Rough figures, taken from calculations and perturbed at random.

The short answer is that the approximate HSE06 + SOC valence band offset (Cd0.25Zn0.75O relative to ZnO) for Cd0.25Zn0.75O/ZnO on In0.25Ga0.75N(0001) (remark: this method failed a lab check: barrier for holes) is about 0.16 eV.
Entry for a HfSeS/MoTeSe van der Waals heterostructure (remark: this method failed a lab check: barrier for holes): approximate r2SCAN+rVV10 with HSE06 band edges valence band offset (MoTeSe relative to HfSeS) = 0.30 eV.
If you need the Eb (neutral defects, > 0 is attractive) for C on Ge's site next to Sb on Ge's site in diamond-cubic Ge (Fd-3m), approximate DFT-HSE06 gives about 0.20 eV.
Note that the approximate DFT-r2SCAN segregation energy from bulk Si for substitutional Te on Ge or Si sites at the Si0.5Ge0.5/Si(110) interface (1.19×10¹⁴ per cm²) (remark: the alloy is an ordered stand-in) is -0.07 eV.
The table lists the approximate HSE06 + SOC valence band offset (In0.1875Ga0.8125P relative to Al0.75Ga0.25As) for InxGa1−xP (x = 0.1875)/AlxGa1−xAs (x = 0.75) on Al0.4375Ga0.5625As(001) as about 0.1 eV.
We report the approximate DFT-r2SCAN upper bound on the 3D migration barrier for Na migration by the interstitial mechanism in AlN (P63mc, wurtzite, charge +1) (remark: r2SCAN's barrier changed by +0.40 eV from the smaller supercell to the larger, so it may not be converged in the cell's size) as about 1.98 eV.
For reference, the approximate PBE0 charge-state transition level (+/0) referenced to the VBM for an oxygen vacancy next to an aluminum dopant on a zirconium site (V_O–Al_Zr) in monoclinic zirconium dioxide is about 4.59 eV.
The approximate DFT-HSE06 value of the migration energy barrier along the [0 0 1] direction for interstitial carbon diffusion in polar orthorhombic hafnia (q = +4) is 0.6 eV.
For a system consisting of the tetragonal K2HgO2(001)/orthorhombic palladium tetrafluoride (010) interface, the approximate r2SCAN+rVV10 with HSE06 band edges conduction band offset (K2HgO2 relative to PdF4) is 1.4 eV.
The valence band offset (ZrNCl relative to SnS2) for a tin disulfide/zirconium nitride chloride van der Waals heterostructure (remark: this method failed a lab check: barrier for holes), according to approximate r2SCAN+rVV10 with HSE06 band edges, is about 0.0 eV.
Going by approximate r2SCAN+rVV10 with HSE06 band edges, the conduction band offset (MoSi2N4 relative to SnS) for a MoSi2N4/tin monosulfide van der Waals heterostructure should be -1.10 eV.
Entry for substitutional In on Ge or Si sites at the Si0.5Ge0.5/Ge(001) interface (1.55×10¹⁴ per cm²) (remark: the alloy is an ordered stand-in): approximate DFT-r2SCAN site energy when replacing germanium in the interior of Si0.5Ge0.5, with the main interface site taken as zero = about 0.23 eV.
Approximate PBE0 predicts the charge-state transition level (0/−) referenced to the VBM for a hafnium dopant on an aluminum site next to a germanium dopant on an aluminum site (Hf_Al–Ge_Al) in aluminum nitride to be about 4.9 eV.
In the case of interstitial titanium diffusion in orthorhombic yttrium fluoride (q = +2, unpaired electrons: 2), the upper bound on the 3D migration barrier from approximate DFT-r2SCAN is about 2.43 eV.
Within approximate DFT-HSE06, the Eb (neutral defects, > 0 is attractive) for an oxygen dopant on a sulfur site next to a molybdenum dopant on a tungsten site (O_S–Mo_W) in 2H-tungsten disulfide comes to -0.2 eV.
